monoclinic Al2Ni2Mo4WSi3 in P21/c
functional: ML-DFT-r2SCAN
estimated E_g: 0.00 eV